Machine-learning estimates, not calculations

formula, theory, remark, ideal work of separation (W_sep) [J/m2]
Pnma Ni2Si(100) on I41/a CaMoO4(112), ML-predicted r2SCAN+rVV10, this method failed a lab check: work of separation, 1.19
Fm-3m Co2FeSi(110)/P21/c lead sesquioxide (100), ML-predicted r2SCAN+rVV10, this method failed a lab check: work of separation, 2.25
P4/mmm TaRu(110) on P42/mnm ZnSb2O6(100), ML-predicted r2SCAN+rVV10, this method failed a lab check: work of separation, 3.96
P63/mmc zinc(0001)/F-43m aluminum phosphide (111)A, ML-predicted r2SCAN+rVV10, this method failed a lab check: work of separation, 1.17